Task: estimate the ML-r²SCAN with HSE06 band edges result for copper substituting for mercury (CuHg) in Hg1 Mg1 S4 Zn2 (I-42m) (in the growth that favours it most) (remark: further charges may be stable).
Answer: formation energy ΔEf with the Fermi level at the center of the bandgap 0.4 eV

Q: What does ML-r²SCAN with HSE06 band edges give for a nitrogen-on-calcium antisite defect (NCa) in Bi2 Ca12 N4 P1 Sb1 (Fm-3m) (in the growth that favours it most) (remark: further charges may be stable)?
A: The formation energy ΔEf with the Fermi level at the center of the bandgap is 3.5 eV.

Task: estimate the ML model of the study of a defect (r²SCAN+rVV10, against HSE06's band edges, with one trapped carrier's self-interaction removed) result for indium substituting for zinc (InZn) in Cd4 Te5 Zn1 (R3m) (remark: further charges may be stable).
Answer: E_f(defect) at EF = (EV + EC)/2 for the most favorable chemical potentials 0.0 eV

Task: estimate the ML-r²SCAN with HSE06 band edges result for Cd vacancy in Cd2Ti3O8 (C2/m) (in the growth that favours it most) (remark: further charges may be stable).
Answer: formation energy ΔEf with the Fermi level at the center of the bandgap 1.6 eV

Q: What does ML-r²SCAN+rVV10 with HSE06 band edges give for As on Li's site in Li8As2Se (R-3m) (in the growth that favours it most) (remark: further charges may be stable)?
A: The formation energy ΔEf with the Fermi level at the center of the bandgap is 2.0 eV.

Q: What does an ML model of the study of a defect (r²SCAN, against HSE06's band edges) give for interstitial magnesium (Mg_i) in silicon(IV) oxide (C2/c) (remark: further charges may be stable)?
A: The E_f(defect) at EF = (EV + EC)/2 for the most favorable chemical potentials is 1.8 eV.

Task: estimate the ML-r²SCAN with HSE06 band edges result for interstitial hydrogen (H_i) in F7 Ga1 Hf1 (P2_1) (in the growth that favours it most) (remark: further charges may be stable).
Answer: formation energy ΔEf with the Fermi level at the center of the bandgap 0.5 eV

Q: What does ML-r²SCAN with HSE06 band edges give for In on W's site in LiInW3O8 (P3m1) (in the growth that favours it most) (remark: further charges may be stable)?
A: The formation energy ΔEf with the Fermi level at the center of the bandgap is 2.8 eV.

Q: What does ML-r²SCAN with HSE06 band edges give for a phosphorus vacancy defect (VP) in In2 P4 Sr3 (C2/c) (in the growth that favours it most) (remark: further charges may be stable)?
A: The formation energy ΔEf with the Fermi level at the center of the bandgap is 1.5 eV.

Q: What does ML-r²SCAN with HSE06 band edges give for a chlorine vacancy defect (VCl) in C9H9ClO (Fdd2) (in the growth that favours it most) (remark: further charges may be stable)?
A: The formation energy ΔEf with the Fermi level at the center of the bandgap is 1.6 eV.

Task: estimate the ML model of the study of a defect (r²SCAN, against HSE06's band edges) result for interstitial lithium (Li_i) in Ga4 Hg1 Sb4 Te1 (R3m) (remark: further charges may be stable).
Answer: E_f(defect) at EF = (EV + EC)/2 for the most favorable chemical potentials 0.6 eV

Task: estimate the ML-r²SCAN with HSE06 band edges result for a tellurium-on-calcium antisite defect (TeCa) in Ca1 Cd1 Te2 (R-3m) (in the growth that favours it most) (remark: further charges may be stable).
Answer: formation energy ΔEf with the Fermi level at the center of the bandgap 1.3 eV

Task: estimate the ML-r²SCAN with HSE06 band edges result for the oxygen self-interstitial (O_i) in Hg3 O6 V2 (C2/m) (in the growth that favours it most) (remark: further charges may be stable).
Answer: formation energy ΔEf with the Fermi level at the center of the bandgap 1.6 eV

Task: estimate the ML-r²SCAN with HSE06 band edges result for nickel substituting for yttrium (NiY) in yttrium(III) nitride (Fm-3m) (in the growth that favours it most) (remark: further charges may be stable).
Answer: formation energy ΔEf with the Fermi level at the center of the bandgap 3.7 eV

Task: estimate the ML-r²SCAN+rVV10 with HSE06 band edges result for selenium substituting for tellurium (SeTe) in Hg1 Mg3 Te4 (P-43m) (in the growth that favours it most) (remark: further charges may be stable).
Answer: formation energy ΔEf with the Fermi level at the center of the bandgap 0.3 eV

Q: What does ML-r²SCAN with HSE06 band edges give for Mg vacancy in CaMg2N2 (P-3m1) (in the growth that favours it most) (remark: further charges may be stable)?
A: The formation energy ΔEf with the Fermi level at the center of the bandgap is 2.0 eV.